Estimates from a network trained on simulations for known or invented materials.

We ran ML-r²SCAN+U on Na3Ni2O5 [P-1] and found that its formation energy is -1.3 eV per atom.

When Si18AsN23 [Pm, No. 6] is calculated with ML-hybrid DFT (HSE06), the formation energy is -1.1 eV per atom.

We ran ML-DFT (r2SCAN) on CuCrHfS4 [P2, No. 3] and found that its formation energy is -1.2 eV per atom.

When Pt2Pd5 [C2/m, No. 12] is calculated with ML-DFT (r2SCAN), the formation energy is 0.0 eV per atom.